Neural-network predictions for real and hypothetical materials (not calculations):

WIn₃ (C2/m)
functional: ML-r²SCAN
remark: probably metallic, and in good metals electrons carry most of the heat
minimum lattice thermal conductivity: 0.544 W/(m K)

V₅Al (Cmmm)
functional: ML-r²SCAN
resistivity times mean free path along worst axis: 25.6 ×10⁻¹⁶ Ω m²